Wherever a method is named below, the value is a machine-learned estimate of what it would give, not a calculation or measurement. Some random noise has been added.

For reference, the ML-predicted r2SCAN solute segregation energy (energy with the dopant at its preferred interface site less that with it in the semiconductor) for a single Cl interstitial at the junction of Ca and SiGe(110) (remark: an idealized interface) is -6.07 eV.
Note that the ML-predicted HSE06 binding energy (drop in energy from two distant neutral defects to one neutral pair) for one Fe atom in an interstitial position adjacent to H at a site normally held by Ge in germanium is 3.0 eV.
Using ML-predicted r2SCAN+rVV10, we find that the work of separation (relaxed, with the impurity staying on whichever surface gives the lower energy) for Al3Sc(111) on C49-type TiSi2(111) with 2.9e14 O atoms per square centimetre where the two meet (remark: this method has passed no lab check, and failed one on pairs that react) is 1.7 J/m².
As for Ag(111) on Al2O3(0001) (corundum structure) with a sheet density of 8.0e14 C atoms per cm² trapped beneath the film (remark: this method failed a lab check: a work of adhesion's change between two substrates), the work of separation (relaxed separated slabs minus the joined interface, per unit area, with the impurity on its preferred side) with ML-predicted r2SCAN+rVV10 comes out at 1.14 J/m2.
